Predictions of a model fitted to DFT for real and hypothetical materials.

formula; theory; Schottky barrier Φn [eV]
Pt3Sn(111) on CaO(001) (rock salt structure); ML-r2SCAN+rVV10 with HSE06 band edges; 3.01
Au(111) on top of rutile-type MgF2(101); ML-r2SCAN+rVV10 with HSE06 band edges; 3.98
Pt(111) on top of Ca-ended orthorhombic perovskite-type CaTiO3(010); ML-r2SCAN+rVV10 with HSE06 band edges; 1.74
Ba(110) on NaF(001) (rock salt structure); ML-r2SCAN+rVV10 with HSE06 band edges; 1.44
Ni(111) on top of orthorhombic perovskite-type LaGaO3(120); ML-r2SCAN+rVV10 with HSE06 band edges; 2.49
TiN(001) on ThO2(111) (fluorite structure); ML-r2SCAN+rVV10 with HSE06 band edges; 1.57
Ag(001) on top of rock salt-type NaCl(001); ML-r2SCAN+rVV10 with HSE06 band edges; 2.63
Pt(001) on top of lithium metasilicate-type Li2SiO3(100); ML-r2SCAN+rVV10 with HSE06 band edges; 3.98
Os(0001) on top of Sr-ended orthorhombic perovskite-type SrHfO3(010); ML-r2SCAN+rVV10 with HSE06 band edges; 2.69
TiAl(101) on top of B-type pentoxide-type Ta2O5(111); ML-r2SCAN+rVV10 with HSE06 band edges; 0.59
Nb(110) on top of X1 oxyorthosilicate-type La2SiO5(−101); ML-r2SCAN+rVV10 with HSE06 band edges; 1.94
TiAl(101) on top of Zr-ended orthorhombic perovskite-type CaZrO3(010); ML-r2SCAN+rVV10 with HSE06 band edges; 1.56
Ru(0001) on CeO2(111) (fluorite structure); ML-r2SCAN+rVV10 with HSE06 band edges; 0.82
Co(0001) on BaO(001) (rock salt structure); ML-r2SCAN+rVV10 with HSE06 band edges; 1.30
Rh(001) on top of wurtzite-type ZnO(10−10); ML-r2SCAN+rVV10 with HSE06 band edges; 0.44
RuAl(110) on top of monazite-type LaPO4(010); ML-r2SCAN+rVV10 with HSE06 band edges; 3.46
Ta(110) on top of fluorite-type SrF2(111); ML-r2SCAN+rVV10 with HSE06 band edges; 2.54
Ru(0001) on KCl(001) (rock salt structure); ML-r2SCAN+rVV10 with HSE06 band edges; 2.70
RuAl(110) on top of scheelite-type PbWO4(101); ML-r2SCAN+rVV10 with HSE06 band edges; 1.83
CuZn(110) on LiCl(110) (rock salt structure); ML-r2SCAN+rVV10 with HSE06 band edges; 4.11
Ba(110) on top of La-ended X1 oxyorthosilicate-type La2SiO5(010); ML-r2SCAN+rVV10 with HSE06 band edges; 1.11
Na(110) on top of rock salt-type LiCl(110); ML-r2SCAN+rVV10 with HSE06 band edges; 2.32
Pt(001) on top of sinoite-type Si2N2O(110); ML-r2SCAN+rVV10 with HSE06 band edges; 4.62
CuZn(110) on top of rock salt-type KBr(110); ML-r2SCAN+rVV10 with HSE06 band edges; 2.64
K(110) on top of matlockite-type LaOBr(001); ML-r2SCAN+rVV10 with HSE06 band edges; 0.28
Cu(111) on top of X1 oxyorthosilicate-type La2SiO5(100); ML-r2SCAN+rVV10 with HSE06 band edges; 2.85
Pd(001) on top of lithium metasilicate-type Li2SiO3(100); ML-r2SCAN+rVV10 with HSE06 band edges; 3.72
Ir(001) on top of wurtzite-type GaN(11−20); ML-r2SCAN+rVV10 with HSE06 band edges; 1.52
Ni(001) on SrMoO4(001) (scheelite structure); ML-r2SCAN+rVV10 with HSE06 band edges; 0.96
Sn(100) on La2SiO5(100) (X1 oxyorthosilicate structure); ML-r2SCAN+rVV10 with HSE06 band edges; 2.58
AgMg(110) on top of B-type pentoxide-type Ta2O5(111); ML-r2SCAN+rVV10 with HSE06 band edges; 0.57
Ag(111) on top of Ca-ended orthorhombic perovskite-type CaTiO3(010); ML-r2SCAN+rVV10 with HSE06 band edges; 1.53